Values estimated by a neural network for possibly hypothetical materials (not simulated directly).

ML-HSE06 run on Ra3Se2S (space group P-3m1, No. 164), (10-11) surface, from the bulk band edges finished: E_vac − E_VBM = 4.9 eV
ML-r2SCAN run on Ca7MgZr8Si8O40 (space group Pc, No. 7), (100) surface, from the bulk band edges finished: E_vac − E_VBM = 7.0 eV
ML-r2SCAN run on Lu2ZrMoO8 (space group Cmmm), (100) surface, from the bulk band edges finished: E_vac − E_VBM = 7.1 eV
ML-r²SCAN+rVV10 run on Rb2MnTe2 (space group Ibam, No. 72), (130) surface, from the bulk band edges finished: E_vac − E_VBM = 3.4 eV
ML-HSE06 run on Sn2SiS4 (space group P2_1/c, No. 14), (001) surface, from the bulk band edges finished: E_vac − E_VBM = 5.9 eV
ML-r2SCAN run on Rb3La(AsO4)2 (space group P2_1, No. 4), (100) surface, from the bulk band edges finished: E_vac − E_VBM = 5.2 eV
ML-HSE06 run on Ra3Ca2Cu5P5O20F5 (space group P-1, No. 2), (001) surface, from the bulk band edges finished: E_vac − E_VBM = 7.1 eV
ML-r2SCAN run on KSb4F13 (space group R3, No. 146), (0001) surface, from the bulk band edges finished: E_vac − E_VBM = 7.3 eV